Estimates for ideal, clean interfaces

Crystal; Functional; Remark; Work of separation [J/m²]
film of NiSi2 (111) (Fm-3m) on TmAu (110) (Pm-3m); surrogate r²SCAN+rVV10; -; 2.61
film of HoRh (111) (Pm-3m) on AgCuS (110) (Cmcm); surrogate r²SCAN+rVV10; this method failed a lab check: work of separation; 2.76
film of LaAsTe (001) (Pnma) on AlSb (111)B (F-43m); surrogate r²SCAN+rVV10; -; 1.19
film of Ti2O (0001) (P-3m1) on WC (11-20) (P-6m2); surrogate r²SCAN+rVV10; -; 6.4
film of Au (111) (Fm-3m) on Ni2Ge (100) (Pnma); surrogate r²SCAN+rVV10; -; 2.23
C (001) (diamond type) covered by Cu3Au (111); surrogate r²SCAN+rVV10; this method failed its lab check; 2.32
film of YB2 (10-11) (P6/mmm) on MnPt (101) (P4/mmm); surrogate r²SCAN+rVV10; -; 2.93
film of Na (110) (Im-3m) on Mo3Ge (111) (Pm-3n); surrogate r²SCAN+rVV10; -; 1.45
film of Ba2ZnAs2 (110) (Ibam) on TiO2 (110) (P42/mnm); surrogate r²SCAN+rVV10; -; 0.74
film of TiAl (001) (P4/mmm) on NdCd (111) (Pm-3m); surrogate r²SCAN+rVV10; -; 2.82
film of Ru2Si (001) (Pnma) on ZnSiN2 (100) (Pna21); surrogate r²SCAN+rVV10; this method failed a lab check: work of separation; 2.35
film of Ti3InN (110) (Pm-3m) on Hf3Ge2 (110) (P4/mbm); surrogate r²SCAN+rVV10; -; 3.99
film of AgGaSe2 (110) (I-42d) on LaInO3 (100) (Pnma); surrogate r²SCAN+rVV10; -; 1.08
Pmmn TaNi3(001) on I4/mcm Co2B(110); surrogate r²SCAN+rVV10; -; 4.58
film of V8N (100) (P42/mnm) on NbN (100) (Fm-3m); surrogate r²SCAN+rVV10; -; 3.96
I4/mmm Mn2Au(001) on Fm-3m Pb(111); surrogate r²SCAN+rVV10; -; 1.94